# Machine-learning estimates for real and hypothetical materials (not simulated directly)

When tetragonal Zn3P2(001) deposited on InSe(0001) [P6_3/mmc], fit 2 is calculated with ML-r2SCAN+rVV10 with HSE06 band edges, the VBO (Zn3P2 − InSe) is 1.36 eV.
We ran ML-r2SCAN+rVV10 with HSE06 band edges on cubic Li2S(111) deposited on tetragonal AgYTe2(001) and found that its VBO (Li2S − AgYTe2) is -1.46 eV.
When As2 Ni1 (Cmc2_1, #36) is calculated with ML-DFT-r2SCAN, the plasma frequency ω_p is 2.53 eV.
When Ho2Si2O7 (Pnma) is calculated with ML-DFT-r2SCAN, the compression modulus is 138 GPa.
We ran ML-r2SCAN with HSE06 band edges on S on P's site in InSiP3 (Pnma) (remark: further charges may be stable) and found that its acceptor ionization energy (1−/0) is 0.55 eV.
When the V3Ir/Ge(001) interface is calculated with ML-r2SCAN with HSE06 band edges (remark: this method failed a lab check), the n-SBH is 0.59 eV.
We ran ML-DFT-r2SCAN on amorphous TiO2–Al2O3–SiO2 (51.9 mol% TiO2, 26.6 mol% Al2O3, 21.5 mol% SiO2) (remark: a learned potential made the glass) and found that its total dielectric constant (electronic + ionic) is 12.7.
When O11 Pt4 Tl2 (P2_1/c, #14) is calculated with ML-DFT-r2SCAN, the shear modulus G is 67 GPa.
When cubic BP(111)B with a D0a Cu3Al(001) overlayer is calculated with ML-r2SCAN+rVV10 with HSE06 band edges (remark: this method failed a lab check), the n-SBH is 1.23 eV.
We ran ML-DFT-HSE06 on LiIrCdH6 (F-43m) and found that its estimated electronic band gap is 4.23 eV.
We ran ML-HSE06+SOC on In0.25Al0.625Ga0.125As/AlAs on AlAs0.3125P0.6875(001) (remark: this method failed a lab check) and found that its CBO (AlAs − In0.25Al0.625Ga0.125As) is -0.14 eV.
We ran ML-r2SCAN+U on O5 Sn1 Zr2 (C2/c, #15) and found that its E_form is -3.10 eV per atom.